ML-r2SCAN gives Co1 Y10 Zn3 (space group P6_3/mmc) a spin polarization of the density of states at the Fermi level of 1 %.